Machine-learning estimates for real and hypothetical materials (not simulated directly).

PtMo2N3(11-22) (P-6m2, No. 187) | ML-r²SCAN | γ_surf 2.38 J/m²